ML estimates for materials that may not exist

Q: What does ML-r²SCAN+rVV10 with HSE06 band edges give for antisite Se on the Cd sublattice (Se(Cd)) in Cd3HgSe4 (space group Pmn21, No. 31) (in the growth environment that most promotes this defect) (remark: further charges may be stable)?
A: The formation energy with the Fermi level at midgap is 1.39 eV.

Task: estimate the ML-r²SCAN+rVV10 with HSE06 band edges result for single-layer PtTe2 supported on AuIn2(111) (remark: this method failed a lab check).
Answer: φ_Bn 0.70 eV

Task: estimate the ML-r²SCAN+rVV10 with HSE06 band edges result for single-layer SnS supported on Sb(0001) (remark: this method failed a lab check).
Answer: φ_Bn 1.09 eV

Task: estimate the ML-hybrid DFT (HSE06) result for Nb8TiHf7O24N8 (space group P1, No. 1).
Answer: estimated band gap 3.33 eV

Task: estimate the ML-r²SCAN+rVV10 result for Mg3Li3NaFr2S6 (space group P21, No. 4).
Answer: conduction-band effective mass 0.32 m_e

Task: estimate the ML-hybrid DFT (HSE06) result for a (010) slab of Sn3As2O8 (space group P21/c, No. 14) (from the bulk band edges).
Answer: IP 6.37 eV

Task: estimate the ML-r²SCAN+rVV10 with HSE06 band edges result for interstitial H in CsNb4Br11 (space group Pmma) (remark: further charges may be stable).
Answer: trap level E_t − E_v (0/+) 0.35 eV

Q: What does ML-hybrid DFT (HSE06) give for Ag2Sc3SbTe4 (space group R-3m)?
A: The estimated band gap is 0.04 eV.

Q: What does ML-hybrid DFT (HSE06) give for GaTlRbCsF6 (space group C2/c, No. 15)?
A: The estimated band gap is 6.17 eV.

Q: What does ML-r²SCAN+rVV10 give for C13H8ClNO4 (space group Cc, No. 9)?
A: The effective mass of holes is 8.4 m_e.

Q: What does ML-r²SCAN+U and HSE06 give for Sr3Fe2WO9 (space group C2/m)?
A: The static dielectric constant κ is 43.6.

Task: estimate the ML-DFT (r2SCAN) result for a-HfO2 covered by crystalline Mg3Mo, with 2 O/nm² at the interface (remark: a learned potential made the glass).
Answer: unrelaxed work of separation 2.86 J m-2

Q: What does ML-hybrid DFT (HSE06) give for a Mg vacancy (V(Mg)) in CdMgSeS (space group R3m, No. 160) (remark: further charges may be stable)?
A: The trap level E_t − E_v (-/0) is 0.81 eV.

Q: What does ML-r²SCAN+rVV10 with HSE06 band edges give for chalcopyrite CuInTe2(001) deposited on β-SiB3(100)?
A: The hole barrier from CuInTe2 into SiB3 is 1.11 eV.

Q: What does ML-r²SCAN+rVV10 give for non-crystalline Sn0.66Si0.24Ga0.1O1.95 (remark: a learned potential made the glass)?
A: The formation energy is -2.01 eV/atom.

Q: What does ML-r²SCAN+rVV10 give for a two-layer Mn5S2Br6 slab (remark: this method failed a lab check)?
A: The energy per unit area required to separate the layers is 0.250 J m-2.